Surrogate-model predictions

compound & system & theory & remark & result \\
\hline
monoclinic HfO2 & substitutional Se on the O site directly beside the N_i defect & ML-HSE06 & shallow levels aren't counted & +1/-1 charge-state transition energy above the VBM 2.78 eV \\
theta-Al2O3 & Zn occupying one Al site and Si substituting for Al side by side & estimated HSE06 & shallow levels aren't counted & E(0/-2) − E_VBM 6.55 eV \\